Predictions of a model fitted to DFT (not calculations):

Calculations on InPSb (12.5% Sb)/Al0.9375Ga0.0625As0.5625Sb0.4375, coherently strained to (110)-oriented InP with ML-HSE06 with spin–orbit coupling (remark: this method failed a lab check) yield an electron barrier from the first layer into the second of 0.6 eV. Calculations on CdMgTe (62.5% Cd)/ZnMgTe (18.75% Zn), coherently strained to (110)-oriented CdTe with ML-HSE06 with spin–orbit coupling (remark: this method failed a lab check) yield an electron barrier from the first layer into the second of 0.4 eV. With ML-HSE06 with spin–orbit coupling, we obtain for CdS0.625Te0.375/Al0.125Ga0.875Sb on ZnTe(001) (remark: this method failed a lab check) an electron barrier from the first layer into the second of 0.6 eV. With ML-HSE06 with spin–orbit coupling, we obtain for In0.125Al0.4375Ga0.4375As/AlGaAs (43.75% Al), coherently strained to (001)-oriented GaAs (remark: this method failed a lab check) an electron barrier from the first layer into the second of 0.1 eV. With ML-HSE06 with spin–orbit coupling, we obtain for InAlP (25% In)/ZnSSe (43.75% Se), coherently strained to (110)-oriented Si0.75Ge0.25 (remark: this method failed a lab check) an electron barrier from the first layer into the second of 0.1 eV. With ML-HSE06 with spin–orbit coupling, we obtain for InGaSb (31.25% In)/InAlSb (56.25% In), coherently strained to (001)-oriented InP (remark: this method failed a lab check) an electron barrier from the first layer into the second of 0.1 eV. Calculations on InGaAs (68.75% In)/Al0.625Ga0.375As0.5Sb0.5, coherently strained to (110)-oriented InP with ML-HSE06 with spin–orbit coupling (remark: this method failed a lab check) yield an electron barrier from the first layer into the second of 1.0 eV. With ML-HSE06 with spin–orbit coupling, we obtain for InGaSb (43.75% In)/CdS, coherently strained to (001)-oriented In0.625Ga0.375As (remark: this method failed a lab check) an electron barrier from the first layer into the second of -0.5 eV. With ML-HSE06 with spin–orbit coupling, we obtain for Ge/In0.6875Ga0.3125As0.375P0.625, coherently strained to (001)-oriented InAs0.0625P0.9375 (remark: this method failed a lab check) an electron barrier from the first layer into the second of 0.1 eV. With ML-HSE06 with spin–orbit coupling, we obtain for In0.0625Al0.5Ga0.4375As0.875P0.125/GaAsP (6.25% P), coherently strained to (110)-oriented GaSb (remark: this method failed a lab check) an electron barrier from the first layer into the second of -0.5 eV. With ML-HSE06 with spin–orbit coupling, we obtain for In0.25Al0.75N/In0.375Ga0.625N on GaN(0001) (remark: this method failed a lab check) an electron barrier from the first layer into the second of -1.0 eV. Calculations on In0.375Al0.4375Ga0.1875As/InGaAs (62.5% In), coherently strained to (001)-oriented GaSb with ML-HSE06 with spin–orbit coupling (remark: this method failed a lab check) yield an electron barrier from the first layer into the second of -0.5 eV. Calculations on InGaSb (50% In)/InAlP (6.25% In), coherently strained to (110)-oriented GaAs0.3125Sb0.6875 with ML-HSE06 with spin–orbit coupling (remark: this method failed a lab check) yield an electron barrier from the first layer into the second of -0.1 eV. Calculations on InP/InAlSb (18.75% In), coherently strained to (001)-oriented InAs with ML-HSE06 with spin–orbit coupling (remark: this method failed a lab check) yield an electron barrier from the first layer into the second of 0.9 eV. With ML-HSE06 with spin–orbit coupling, we obtain for InAsP (25% P)/Hg0.1875Zn0.5Mg0.3125S, coherently strained to (001)-oriented In0.5Al0.5As (remark: this method failed a lab check) an electron barrier from the first layer into the second of 0.5 eV. With ML-HSE06 with spin–orbit coupling, we obtain for InAlAs (93.75% In)/InAlAs (68.75% In), coherently strained to (110)-oriented InAs0.4375P0.5625 (remark: this method failed a lab check) an electron barrier from the first layer into the second of 0.3 eV. Calculations on InGaP (18.75% In)/InAlP (31.25% In), coherently strained to (001)-oriented GaP with ML-HSE06 with spin–orbit coupling (remark: this method failed a lab check) yield an electron barrier from the first layer into the second of -0.4 eV. Calculations on InAs0.5P0.5/GaAs0.0625Sb0.9375 on InP(001) with ML-HSE06 with spin–orbit coupling (remark: this method failed a lab check) yield an electron barrier from the first layer into the second of 0.7 eV. Calculations on AlGaAs (37.5% Al)/Al0.4375Ga0.5625As0.5625P0.4375, coherently strained to (001)-oriented InP with ML-HSE06 with spin–orbit coupling (remark: this method failed a lab check) yield an electron barrier from the first layer into the second of 0.0 eV. With ML-HSE06 with spin–orbit coupling, we obtain for Cd0.1875Mg0.8125S0.5Te0.5/GaP0.125Sb0.875 on InAs(001) (remark: this method failed a lab check) an electron barrier from the first layer into the second of -0.4 eV. Calculations on SiGe (28.125% Ge)/SiGe (25% Ge), coherently strained to (001)-oriented InP with ML-HSE06 with spin–orbit coupling (remark: this method failed a lab check) yield an electron barrier from the first layer into the second of 0.0 eV. With ML-HSE06 with spin–orbit coupling, we obtain for AlPSb (6.25% Sb)/Al0.25Ga0.75As0.0625Sb0.9375, coherently strained to (001)-oriented GaAs (remark: this method failed a lab check) an electron barrier from the first layer into the second of 0.4 eV. With ML-HSE06 with spin–orbit coupling, we obtain for InGaAs (31.25% In)/In0.1875Al0.8125As0.75Sb0.25, coherently strained to (001)-oriented GaAs (remark: this method failed a lab check) an electron barrier from the first layer into the second of 0.4 eV. Calculations on InGaSb (18.75% In)/In0.625Ga0.375As0.5625Sb0.4375, coherently strained to (001)-oriented GaSb with ML-HSE06 with spin–orbit coupling (remark: this method failed a lab check) yield an electron barrier from the first layer into the second of -0.5 eV. With ML-HSE06 with spin–orbit coupling, we obtain for Al0.9375Ga0.0625As0.9375Sb0.0625/In0.1875Al0.0625Ga0.75As0.375P0.625, coherently strained to (110)-oriented GaAs (remark: this method failed a lab check) an electron barrier from the first layer into the second of 0.1 eV. Calculations on In0.5Al0.3125Ga0.1875As/Zn0.875Cd0.125S0.625Te0.375, coherently strained to (001)-oriented InP with ML-HSE06 with spin–orbit coupling (remark: this method failed a lab check) yield an electron barrier from the first layer into the second of 0.3 eV. With ML-HSE06 with spin–orbit coupling, we obtain for CdSTe (12.5% Te)/Al0.9375Ga0.0625As0.0625P0.9375, coherently strained to (001)-oriented GaAs0.6875P0.3125 (remark: this method failed a lab check) an electron barrier from the first layer into the second of 0.5 eV. With ML-HSE06 with spin–orbit coupling, we obtain for GaAs/Al0.6875Ga0.3125As0.625P0.375, coherently strained to (001)-oriented GaAs (remark: this method failed a lab check) an electron barrier from the first layer into the second of 0.1 eV. With ML-HSE06 with spin–orbit coupling, we obtain for InGaAs (18.75% In)/In0.5Al0.5As0.4375P0.5625, coherently strained to (001)-oriented GaAs (remark: this method failed a lab check) an electron barrier from the first layer into the second of 0.4 eV. With ML-HSE06 with spin–orbit coupling, we obtain for GaN/Mg0.1875Cd0.1875Zn0.625O, coherently strained to (0001)-oriented Al0.35Ga0.65N (remark: this method failed a lab check) an electron barrier from the first layer into the second of -0.6 eV. Calculations on In0.625Al0.25Ga0.125P/AlP, coherently strained to (001)-oriented InP with ML-HSE06 with spin–orbit coupling (remark: this method failed a lab check) yield an electron barrier from the first layer into the second of -0.4 eV. With ML-HSE06 with spin–orbit coupling, we obtain for InP/Hg0.1875Zn0.0625Cd0.3125Mg0.4375S0.75Se0.25, coherently strained to (110)-oriented GaSb (remark: this method failed a lab check) an electron barrier from the first layer into the second of 0.1 eV.